# Approximate values from a learned model

With ML-r²SCAN+rVV10, we obtain for Nb-terminated NbB₂(0001) covered by Pt(001) a spacing of 2.1 Å.
Calculations on Ni(001) on Li2O(110) (antifluorite structure) with ML-r²SCAN+rVV10 yield a spacing of 2.1 Å.
Calculations on In(101) on N-ended Ta2N(−12−11) (ε-Fe2N structure) with ML-r²SCAN+rVV10 yield a spacing of 1.6 Å.
Calculations on Sn(100) on MoB(110) (α-MoB structure) with ML-r²SCAN+rVV10 yield a spacing of 2.0 Å.
With ML-r²SCAN+rVV10, we obtain for Ti-terminated CaTiO₃(010) covered by NiAl(110) a spacing of 2.0 Å.
Calculations on Y(0001) on La2SiO5(−101) (X1 oxyorthosilicate structure) with ML-r²SCAN+rVV10 yield a spacing of 1.7 Å.
Calculations on Ta₂Si(101) covered by CuZn(110) with ML-r²SCAN+rVV10 yield a spacing of 1.8 Å.
Calculations on Pb(001) on VB(101) (CrB structure) with ML-r²SCAN+rVV10 yield a spacing of 1.9 Å.
With ML-r²SCAN+rVV10, we obtain for MoN(10−10) covered by Sr(001) a spacing of 1.9 Å.
With ML-r²SCAN+rVV10, we obtain for TeO₂(100) covered by Tl(0001) a spacing of 2.6 Å.
Calculations on YSi(010) covered by Ir(111) with ML-r²SCAN+rVV10 yield a spacing of 2.2 Å.
Calculations on Sb(0001) on RhSi(001) (FeSi structure) with ML-r²SCAN+rVV10 yield a spacing of 2.3 Å.
With ML-r²SCAN+rVV10, we obtain for B-terminated AlB₂(0001) covered by CuPd(110) a spacing of 1.8 Å.
Calculations on BP(110) covered by Na(110) with ML-r²SCAN+rVV10 yield a spacing of 1.9 Å.
Calculations on Sn(100) on RhSi(001) (FeSi structure) with ML-r²SCAN+rVV10 yield a spacing of 2.2 Å.
Calculations on TaN-terminated tungsten carbide-structured TaN(10−11) covered by AgMg(110) with ML-r²SCAN+rVV10 yield a spacing of 2.2 Å.
Calculations on ReB₂(10−10) covered by Ag(111) with ML-r²SCAN+rVV10 yield a spacing of 2.2 Å.
Calculations on B-terminated ZrB₂(0001) covered by Y(0001) with ML-r²SCAN+rVV10 yield a spacing of 1.9 Å.
Calculations on C49-structured TiSi₂(111) covered by Fe(110) with ML-r²SCAN+rVV10 yield a spacing of 1.6 Å.
Calculations on Sc₂O₃(110) covered by Ca(111) with ML-r²SCAN+rVV10 yield a spacing of 1.8 Å.
With ML-r²SCAN+rVV10, we obtain for NiGe(210) covered by Pd(001) a spacing of 1.5 Å.
Calculations on Ag(001) on MoSi-ended Mo5Si3(110) (W5Si3 structure) with ML-r²SCAN+rVV10 yield a spacing of 2.0 Å.
With ML-r²SCAN+rVV10, we obtain for LaInO₃(001) covered by CuPd(110) a spacing of 1.8 Å.
Calculations on Ag(111) on NbC(001) (rock salt structure) with ML-r²SCAN+rVV10 yield a spacing of 2.6 Å.
Calculations on TiC(110) covered by CuAu(101) with ML-r²SCAN+rVV10 yield a spacing of 1.9 Å.
Calculations on MgF₂(100) covered by Au(111) with ML-r²SCAN+rVV10 yield a spacing of 2.9 Å.
With ML-r²SCAN+rVV10, we obtain for AlPO₄(10−12) covered by Au(111) a spacing of 2.5 Å.
Calculations on BaO-terminated BaZrO₃(001) covered by RuAl(110) with ML-r²SCAN+rVV10 yield a spacing of 2.5 Å.
Calculations on Rh(111) on TaSi2(11−21) (C40 structure) with ML-r²SCAN+rVV10 yield a spacing of 1.8 Å.
With ML-r²SCAN+rVV10, we obtain for MgGa₂O₄(001) covered by Pt(111) a spacing of 2.3 Å.
Calculations on K(110) on In2O3(11−20) (corundum structure) with ML-r²SCAN+rVV10 yield a spacing of 1.6 Å.
Calculations on Ni(001) on SrVO3(110) (cubic perovskite structure) with ML-r²SCAN+rVV10 yield a spacing of 1.3 Å.